Rough figures, taken from calculations and perturbed at random

- monoclinic hafnium(IV) oxide, lutetium-fluorine pair (Lu_Hf–F_O): approximate HSE06 hybrid DFT transition level below conduction band (0/-1) 0.11 eV